(101) Be1 Na2 S4 Sn1 surface (I-4) | ML-r2SCAN | surface energy: 0.4 J/m2
(10-11) Au1 Se18 V2 Zn7 surface (P-62m) | ML-r2SCAN+rVV10 | work function: 5.5 eV
BaV3O8 (P21/m), (100) surface, from the bulk band edges | ML-r2SCAN+U | ionization potential: 7.0 eV
Ta65Ge14As13Sb8 metallic glass | ML-r2SCAN+rVV10 (remark: a learned potential made the glass) | density: 13.4 g/cm³
Au(111) on a Ti-terminated Ti2AlC(0001) (211 MAX type) substrate | ML-r2SCAN+rVV10 (remark: this method failed a lab check) | work of separation: 4.4 J/m²
Bi1 Gd6 O12 (R-3) | ML-r2SCAN | formation energy: -3.2 eV/atom
C2 Te3 (R-3), temperature: 300 | ML-r2SCAN+D4 | mean lattice thermal conductivity with one isotope of each element at 300 K by the Boltzmann equation in r2SCAN: 2.5 W/(m K)
YIn2Ir2O4Se2 (I4/mmm), (105) surface | ML-r2SCAN | work function: 4.5 eV